Neural-network predictions for materials that may not exist (not first-principles results):

[ML-r2SCAN+rVV10] RbTl2VSe4 (I-42m): effective mass of electrons = 2.19 mₑ
[ML-r2SCAN] La3Au4Sn4 (Immm), neutral La vacancy, La-rich: ΔEf = 3.86 eV
[ML-r2SCAN, from the Fermi surface] Pt15AgB16 (Cm): direction-averaged plasma frequency = 2.87 eV
[ML-r2SCAN+rVV10] bilayer CeNi2S4 (remark: this method failed a lab check): work of adhesion = 0.429 J/m^2